## Co/AlGaN₂ (101̄0) stack
ML-r2SCAN results
interface energy per unit area: 3.07 J/m^2

## Zr₂Rh/Ga₂AsP (001) stack
ML-r2SCAN results
interface energy per unit area: -0.50 J/m^2

## TaB/AlP (001) stack
ML-r2SCAN results
interface energy per unit area: 2.03 J/m^2

## NbNi₃/InP (110) stack
ML-r2SCAN results
interface energy per unit area: 0.59 J/m^2

## Ho/AlSb (110) stack
ML-r2SCAN results
interface energy per unit area: -1.69 J/m^2

## ZrGe₂/AlGaAs₂ (110) stack
ML-r2SCAN results
interface energy per unit area: 0.65 J/m^2

## ZrCr₂/ZnSe (001) stack
ML-r2SCAN results
interface energy per unit area: 0.00 J/m^2

## NbC/GaN (0001) stack
ML-r2SCAN results
interface energy per unit area: -0.08 J/m^2

## Sc₅Si₃/GaN (101̄0) stack
ML-r2SCAN results
interface energy per unit area: -0.20 J/m^2

## Sr/GaN (0001̄) stack
ML-r2SCAN results
interface energy per unit area: 0.45 J/m^2

## Be₅Au/diamond (111) stack
ML-r2SCAN results
interface energy per unit area: 2.42 J/m^2

## Lu3Si5 on AlGaN2(0001)
ML-r2SCAN results
interface energy per unit area: 0.07 J/m^2